Estimated by a model fitted to DFT

surrogate HSE06 predicts that the complex formed by substitutional Zn and substitutional Pd in Si-I has a pairing energy (positive = bound) for E_F at midgap of 1.72 eV.

ML-predicted HSE06 gives the complex formed by a Sn substitutional on Ga and a Nb substitutional on Ga in alpha-GaN a pairing energy (positive = bound) for neutral pair from neutral constituents of 0.11 eV.

ML-predicted HSE06 predicts that Co on C's site next to a vacancy of C in 4H-SiC in P63mc has a pairing energy (positive = bound) for Co_C^- + V_C^0 → (Co_C-V_C)^- of 2.22 eV.

ML-estimated HSE06 predicts that Cd on Al's site next to interstitial O in alpha-Al2O3 in R-3c has a pairing energy (positive = bound) for E_F at midgap of 0.28 eV.

ML-HSE06 gives the complex formed by a Nb substitutional on Hf and a Li substitutional on Hf in monoclinic HfO2 a pairing energy (positive = bound) for Li_Hf^3- + Nb_Hf^0 → (Li_Hf-Nb_Hf)^3- of 0.23 eV.

ML-estimated HSE06 gives Sr on Zr's site next to a vacancy of Zr in monoclinic ZrO2 in P21/c a pairing energy (positive = bound) for Sr_Zr^2- + V_Zr^0 → (Sr_Zr-V_Zr)^2- of 1.11 eV.